Estimated by a model fitted to DFT

| formula | functional | remark | result |
|---|---|---|---|
| NbAu2 (11-20) on NbGe2 (10-10) | ML-predicted r2SCAN+rVV10 | - | separation work 3.1 J m⁻² |
| Ca (111) on anti-CdI2-structured Ta2C (0001) | ML-predicted r2SCAN+rVV10 | this method has passed no lab check, and failed one on pairs that react | ideal work of separation (W_sep) 2.2 J m⁻² |
| Cmcm HfSi2(010) on P-3m1 PtSe2(0001) | ML-predicted r2SCAN+rVV10 | - | separation work 1.7 J m⁻² |
| Pm-3m Ba3SnO(100) on R-3m LaCuO2(01-12) | ML-predicted r2SCAN+rVV10 | this method failed a lab check: work of separation | separation work 1 J m⁻² |
| Ni3Sn4 (001) on Ti (10-11) | ML-predicted r2SCAN+rVV10 | - | separation work 3.7 J m⁻² |
| Pm-3m Cu3Au(111) on Pm-3m ErMg(111) | ML-predicted r2SCAN+rVV10 | - | separation work 2.9 J m⁻² |
| body-centered cubic W (100) on BiI3 (0001) | ML-predicted r2SCAN+rVV10 | this method failed a lab check: work of separation | separation work 1.4 J m⁻² |
| VNi3 (101) on Nb3B2 (110) | ML-predicted r2SCAN+rVV10 | - | separation work 5.4 J m⁻² |
| WN (10-10) on Ni5Ge3 (100) | ML-predicted r2SCAN+rVV10 | - | separation work 2.4 J m⁻² |
| Bi2Ir2O7 (100) on YRh2 (100) | ML-predicted r2SCAN+rVV10 | - | separation work 4.5 J m⁻² |
| AgInSe2 (110) on Cu2O (110) | ML-predicted r2SCAN+rVV10 | - | separation work 1.2 J m⁻² |
| NiCl2 (0001) on Ba2BiSbO6 (11-20) | ML-predicted r2SCAN+rVV10 | - | separation work 0.3 J m⁻² |